Surrogate-model predictions

At the ML-predicted HSE06 level, C on the Hf sublattice immediately neighbouring F on the O sublattice in monoclinic HfO2 in P21/c (remark: shallow levels aren't counted) shows a ε(+3/+2) referenced to the valence band edge of 0.25 eV. According to ML-HSE06, the Ag_Si-V_C pair in 3C-SiC (remark: shallow levels aren't counted) has a thermodynamic charge transition level (+1/0) from the valence band of 0.59 eV. According to ML-predicted HSE06, Ti on Zr's site next to W on Zr's site in monoclinic ZrO2 in P21/c (remark: shallow levels aren't counted) has a thermodynamic 0/-1 level above the valence band of 3.8 eV. At the surrogate HSE06 level, the 1NN complex of the Ni_i defect with a single Au atom replacing Si in diamond cubic Si in Fd-3m (remark: shallow levels aren't counted) shows a transition level above valence band (0/-1) of 0.61 eV. According to surrogate HSE06, a nearest-neighbor pair of In at a Hf site and Fe substituting for Si in HfSiO4 in I41/amd (remark: shallow levels aren't counted) has a +1/0 charge-state transition energy above the VBM of 0.89 eV. At the surrogate HSE06 level, a complex of Sc replacing an Al atom and an extra, interstitial Ni atom in wurtzite AlN in P63mc (remark: shallow levels aren't counted) shows a ε(+1/0) − E_V of 2.54 eV. At the estimated HSE06 level, the Te_O-Cr_i complex in bixbyite In2O3 (remark: shallow levels aren't counted) shows a ε(+2/+1) − E_V of 2.1 eV. According to surrogate HSE06, substitutional Li on the Ga site directly beside the O interstitial in beta-Ga2O3 in C2/m (remark: shallow levels aren't counted) has an energy of the 0/-1 transition above the valence band top of 1.85 eV. According to estimated HSE06, substitutional Si on the N site with Al at a site normally held by Ga as its nearest neighbour in wurtzite GaN (remark: shallow levels aren't counted) has a thermodynamic +5/+3 level above the valence band of 0.17 eV. At the estimated HSE06 level, the 1NN complex of In on the Ga sublattice with a single F atom replacing As in zinc-blende GaAs in F-43m (remark: shallow levels aren't counted) shows a E(0/-2) − E_VBM of 1.29 eV. According to surrogate HSE06, the Ag_Si-Cd_Si complex in α-quartz SiO2 (remark: shallow levels aren't counted) has a transition level for -3/-4 relative to the VBM of 4.19 eV. At the surrogate HSE06 level, the Ba_B-Cu_i complex in h-BN (remark: shallow levels aren't counted) shows a ε(-1/-2) − E_V of 5.37 eV.